Surrogate-model predictions

ZnSnF6(01-12) [R-3]/BiNbO4(010) [Pnna] stack / ML-predicted r2SCAN+rVV10 / work of separation (WoS): 0.2 J m⁻²
P-3m1 TiSe2(0001) on Pm-3m ZrRh3(111) / ML-predicted r2SCAN+rVV10 / work of separation (WoS): 1.9 J m⁻²